Predictions of a model fitted to DFT for possibly hypothetical materials (not simulated directly).

We ran ML-r2SCAN+rVV10 on the manganese chromium vanadium telluride MnCr2VTe6 (space group P-31c) and found that its energy of formation is -0.47 eV/atom.